Estimates from a network trained on simulations for possibly hypothetical materials (not simulated directly):

## junction between yttrium orthoaluminate and sodium antimonate on a (001) CaZr0.75Ti0.25O3 substrate
an ML model of a dielectric-dependent hybrid with spin–orbit coupling results
remark: this method failed a lab check
barrier height for holes going from the first layer to the second layer: 0.49 eV

## CaAg2Ta4O12 in P4/nbm, No. 125, at 300 K
ML-DFT (r2SCAN) results
isotopically pure lattice thermal conductivity: 2.21 W/(m·K)

## AsRh in P-6m2, No. 187, V_Rh migration, path: the easiest
ML-r²SCAN on a learned potential's paths results
activation barrier for hopping: 2.01 eV

## Fm-3m lanthanum bismuthide (100)/Fm-3m potassium bromide (100) interface
ML-r²SCAN+rVV10 results
remark: this method failed a lab check
work of separation per unit area: 0.41 J/m^2

## AgRhIrO6(2-1-14) slab in P-31c, No. 163
ML-RPBE results
DFT (RPBE) adsorption energy for Cl*: 0.16 eV

## ordered Rb0.5K0.5S2 in P1, No. 1
ML-r²SCAN+rVV10 results
me*: 1.19 mₑ

## Ir3Ni2Ga4 in C2/m, No. 12
ML-DFT (r2SCAN) results
predicted band gap: 0.00 eV

## dicalcium aluminate in Fmmm, No. 69, point defect Li_Ca
ML-r²SCAN with HSE06 band edges results
remark: further charges may be stable
transition level ε(0/-1) measured from the VBM: 1.00 eV

## amorphous hafnium phosphorus oxynitride (P/(Hf+P) = 0.29, N/(N+O) = 0.66)
ML-r²SCAN+rVV10 results
remark: a learned potential made the glass
formation energy: -2.12 eV per atom

## Sr12LaIn23O48 in Cm, No. 8
ML-DFT (r2SCAN) results
E_f: -2.24 eV per atom

## Cr5C2O12 in I41md, No. 109
ML-r²SCAN+U+rVV10 results
B0: 186 GPa

## Al6ON3(100) slab in P1, No. 1
ML-DFT (r2SCAN) results
Ead of F using r²SCAN: -2.38 eV

## Au5Zn4Al in P4/mmm, No. 123, pair of Al_Zn and Zn_Al antisite defects, charge: 0
ML-DFT (r2SCAN) results
E_f (close antisite pair): -0.07 eV

## GdFe3B2(11-22) slab in P6/mmm, No. 191
ML-DFT (r2SCAN) results
E_surf: 2.07 J/m^2

## Tm2Zr2O7 in Fd-3m, No. 227
ML-DFT (r2SCAN) results
remark: without LO-TO splitting
highest-frequency Γ mode without LO–TO splitting: 789 cm-1

## ScAs7 in P213
ML-r²SCAN+rVV10 results
predicted band gap: 1.07 eV

## Sr4Ca3N8O19 in P3121, interstitial H
ML-hybrid DFT (HSE06) results
remark: further charges may be stable
transition level ε(+1/0) measured from the VBM: 2.17 eV

## Mg2Si2As3P in C2
ML-r²SCANh results
static dielectric constant κ: 10.2

## Ba2MgS3 in Pnma, No. 62, V_Mg migration, ion charge: 2, path: the easiest
ML-HSE06 on a learned potential's paths results
activation barrier for hopping: 1.93 eV

## BaCd2As2 in P-3m1, No. 164
ML-DFT (r2SCAN) results
direction-averaged phonon thermal conductivity of the isotopically pure crystal at 300 K from the Boltzmann transport equation with r2SCAN: 3.24 W/(m·K)

## amorphous Te0.52Bi0.43Ba0.05O1.74
ML-r²SCAN+rVV10 results
remark: a learned potential made the glass
formation energy: -1.29 eV per atom

## amorphous Si0.68La0.24Ta0.08O1.92
ML-DFT (r2SCAN) results
remark: a learned potential made the glass
formation energy: -3.11 eV per atom

## neodymium iodate in P21/c, No. 14
ML-hybrid DFT (HSE06) results
optical dielectric constant: 3.62

## bilayer MnSbS3
ML-r²SCAN+rVV10 results
remark: this method failed a lab check
separation energy per unit area: 0.356 J/m^2